Estimates for ideal, clean interfaces

Within ML-r2SCAN+rVV10, FeNi(101) deposited on Li(100) is found to have a work of separation W_sep of 2.01 J m-2.